| Formula | Symmetry | Case | Functional | Remark | Result |
|---|---|---|---|---|---|
| cubic nickel(II) sulfide (100) with a cubic carbon (100) overlayer | - | - | ML-r2SCAN+rVV10 with HSE06 band edges | - | valence offset (film less substrate) -0.26 eV |
| hexagonal CuBr (cuprous bromide) | P6_3mc | (10-10) surface, from the bulk band edges | ML-r2SCAN+rVV10 | - | ionization potential 5.05 eV |
| yttrium diboride/zinc oxide (10-10) | - | - | ML-r2SCAN with HSE06 band edges | this method failed a lab check | electron barrier -0.19 eV |
| Ba6La14Ga15Cu21Sn4 | Fddd | (101) surface | an ML model of the study of adsorption in HSE06 (starting from r2SCAN's structures) | - | adsorption energy of H by HSE06 -0.75 eV |
| TaCo/amorphous hafnium oxide | - | - | ML-r²SCAN | a learned potential made the glass | unrelaxed work of separation 3.18 J/m² |
| Y2Pd4CuP3 | P-4m2 | - | ML-r²SCAN | - | plasma frequency 3.83 eV |
| Hf5Ga3/zinc selenide (001) | - | - | ML-r2SCAN with HSE06 band edges | this method failed a lab check | electron barrier 0.94 eV |
| melt-quenched amorphous Ta19.3Si15.2O39.3N26.2 | - | - | ML-r²SCAN | a learned potential made the glass | formation energy -2.07 eV/atom |
| melt-quenched amorphous ITZO (In:Zn:Sn = 52:27:21) | - | - | ML-r²SCAN | a learned potential made the glass | static dielectric constant 15.5 |
| ZrNi2Si2/zinc sulfide (001) | - | - | ML-r2SCAN with HSE06 band edges | this method failed a lab check | electron barrier 1.27 eV |
| ML phosphorene in contact with iridium (100) | - | - | ML-r2SCAN+rVV10 with HSE06 band edges | this method failed a lab check | electron barrier 0.28 eV |
| rhombohedral Ba7PbO8 | R3m | - | ML-r²SCAN | - | hole mass 1.61 m_e |